Machine-learned estimates follow: all values approximate what the named method would give, and none is a calculation or measurement. Some random noise has been added.

With estimated HSE06, the association energy (energy released on pairing, with all species neutral) for interstitial O and a single Ge atom replacing Al in adjacent positions in the Al2O3 (R-3c) lattice is about 3.63 eV.
Checked the estimated HSE06 pairwise binding energy for monolayer WS2 containing a single Fe adatom and one Fe atom adsorbed on the sheet as nearest neighbours (remark: all defects neutral) and got 1.6 eV.
[estimated HSE06] The pair dissociation energy (energy needed to split the neutral pair into isolated neutral defects) for Sb at a site normally held by Al paired with a single Al vacancy at nearest-neighbour distance in zinc-blende AlAs is 2.7 eV.
Here the pair binding energy (neutral charge states, negative if unbound) for a single Cr interstitial and one Mn atom in place of a host C atom in adjacent positions in the C (Fd-3m) lattice is given by estimated HSE06 as 4.77 eV.
